Estimates, from a fitted model

Columns: ML-estimated electrical resistivity ρ [μΩ cm]; ML-estimated Debye temperature Θ_D [K]; ML-estimated mean atomic volume [Å³]
LaOs2P2: 120, 324, 17.6
As3Nb2: 240, 404, 18.0
B2Co5Si: 67, 526, 9.4
Ag2Al7Ce3 (R-3m): 57, 304, 21
B2GaPt5: 39, 234, 13.0
GdRhZn: 53, 218, 19.0
GdMnP3: 260, 385, 17.3
Ho4PIr: 150, 220, 24